Estimates, from a fitted model

Each compound, then its ML-estimated energy gap [eV]
Zr2Ho2S2O5: 3.21
AlInTl2Te4: 1.05
Zn0.45Cd0.55Se: 2.06
Gd0.97Y0.03ClO: 5.69
Sr2Ca2In4O10: 3.55
NiAl5Li3O10: 4.74
AgInI4: 2.79
Sr2MnSO6: 4.55
Zr2Rb6S7: 3.19
Al0.55Ga0.45N (P63mc): 4.64
Bi4BrI3O3.5S0.5 (P4/nmm): 1.58
RbYbB3.2Sc0.8F16: 5.22
TlSc2F7: 6.52
RhAsO4: 1.91
Cu3P0.2As0.8Se4 (Pmn21): 0.80
Bi2Te2.31S0.69: 0.25